Rough figures, taken from calculations and perturbed at random

When the Pd interstitial in the 0 charge state in SnO [P4/nmm] (tetragonal) is calculated with approximate HSE06, the activation energy for migration (within the (0 0 1) plane) is 0.58 eV. When the C_N-Ca_Al complex in w-AlN is calculated with approximate HSE06 (remark: C_N–Ca_Al(+4) may not be converged; C_N(+5) may not be converged), the complex binding energy with E_F at the valence band's top is 3.18 eV. We ran approximate HSE06 on a single Si vacancy and B at a site normally held by C side by side in 4H-SiC (remark: B_C–v_Si can rearrange into a lower defect; v_Si(-4) may not be converged; v_Si can rearrange into a lower defect) and found that its binding energy (positive if they attract) (Fermi level at the conduction band's bottom) is -0.18 eV. When one C atom in place of a host As atom in the first coordination shell of a single C atom replacing As in zinc-blende AlAs is calculated with approximate HSE06, the binding energy (positive if they attract) (Fermi level at mid-gap) is -0.8 eV. We ran approximate HSE06 on the 1NN complex of the Hf vacancy with the Si-on-Hf substitution in polar orthorhombic HfO2 (remark: Si_Hf–v_Hf(-4) may not be converged; v_Hf(-4) may not be converged; v_Hf can rearrange into a lower defect) and found that its binding energy of the complex formed via Si_Hf(0) + v_Hf(-4) → Si_Hf–v_Hf(-4) is 1.1 eV. We ran approximate HSE06 on C on O's site next to Ti on Ga's site in β-Ga2O3 and found that its transition level for +1/-1 relative to the VBM is 2.89 eV. When Zn-site Ca with an adjacent Zn vacancy carrying total charge -2 in ZnSe [F-43m] (zinc-blende) is calculated with approximate HSE06 (remark: The r2SCAN search in 128 sites also met a path whose top is at only about 1.3 eV), the hopping barrier for long-range diffusion (in all three dimensions) is 1.5 eV. We ran approximate r2SCAN on Y migration by the vacancy mechanism in ZrO2 [P21/c] (monoclinic, on Zr's site, paired with a vacancy of Zr, charge -5) (remark: The guest and the vacancy have formal charges of one sign, so they may repel, and be kept together only by the definition) and found that its migration enthalpy (along [0 0 1]) is 2.35 eV. We ran approximate HSE06 on the As_Ge-H_i pair in diamond-cubic Ge [Fd-3m] and found that its neutral complex dissociation energy is 1.33 eV. When a V_Zr vacancy paired with a H atom at an interstitial site in HfZrO4 [Pc] (an ordered alloy) is calculated with approximate HSE06 (remark: v_Zr can rearrange into a lower defect), the binding energy (positive if they attract) (v_Zr(-4) + H_i(+1) → v_Zr–H_i(-3)) is 2.08 eV. When the 1NN complex of the C_Al substitutional defect with C at a site normally held by Al in corundum (Al2O3) is calculated with approximate HSE06 (remark: C_Al–C_Al(-6) may not be converged; the host may rearrange around C_Al(-3)), the binding energy (positive if they attract) (Fermi level at the conduction band's bottom) is 3.09 eV. When the In_Ga substitutional defect as a nearest neighbour of B substituting for Ga in hexagonal GaN is calculated with approximate HSE06, the binding energy (positive if they attract) (B_Ga(0) + In_Ga(0) → B_Ga–In_Ga(0)) is 0.16 eV.